# Output of a DFT surrogate

We ran ML-r²SCAN+U+rVV10 on Cs3K6VCr2Cl18 [#15] and found that its m_e* is 19.9 m_e.
We ran ML-r²SCAN with HSE06 band edges on a TiAl contact to GaN(10-10) (remark: this method failed a lab check) and found that its Schottky barrier Φ_n is 0.63 eV.
We ran ML-r2SCAN on ZnSbP [#92] and found that its electronic part of the relative permittivity (ε_el) is 14.0.
When melt-quenched amorphous 77.3SiO2-12.9Ta2O5-9.8Sc2O3 (mol%) is calculated with an ML model of a learned potential, the mass per unit volume is 3.47 g/cm^3.
When melt-quenched amorphous N76Zr24 is calculated with ML-r2SCAN (remark: a learned potential made the glass; the modulus is about 15% above a fully relaxed glass's), the Young's modulus E is 108 GPa.
When Ta2Ti3Cu3Sb3O21 [#15] is calculated with ML-r²SCAN+U, the bulk modulus K is 205 GPa.
When CaHgGeSe4 [#40] is calculated with ML-r²SCAN+rVV10, the hole mass is 0.82 m_e.
We ran ML-r2SCAN on amorphous Pb45Hf33Al22 oxide (remark: a learned potential made the glass) and found that its static dielectric constant is 18.5.